ML-r²SCAN+rVV10 gives Pt(001) on CaF2(110) (fluorite structure) (remark: this method failed a lab check) an ideal work of separation (W_sep) of 0.61 J m-2.